Predictions of a model fitted to DFT for possibly hypothetical materials

rhombohedral CaNiO3 (#167) was studied in ML-r2SCAN+U, where its Debye temperature from the first moment of the phonon density of states equals 647 K.
Within ML-DFT-r2SCAN, orthorhombic Ti3Fe2Si3 (#63) is found to have a Debye temperature from the first moment of the phonon density of states of 510 K.
tetragonal Co3Ni3Sn5BC (#123) was studied in ML-DFT-r2SCAN, where its Debye temperature from the first moment of the phonon density of states equals 415 K.
BaAsO (Pnna) was studied in ML-r2SCAN+rVV10, where its Debye temperature from the first moment of the phonon density of states equals 376 K.
Within ML-DFT-r2SCAN, monoclinic AgPdAs3 (#12) is found to have a Debye temperature from the first moment of the phonon density of states of 274 K.
MgRuF6 (C2) was studied in ML-DFT-r2SCAN, where its Debye temperature from the first moment of the phonon density of states equals 605 K.
Within ML-DFT-r2SCAN, AgCa2AlO4 (I-42m) is found to have a Debye temperature from the first moment of the phonon density of states of 632 K.
CsRhGeSeS3 (R-3) was studied in ML-DFT-r2SCAN, where its Debye temperature from the first moment of the phonon density of states equals 377 K.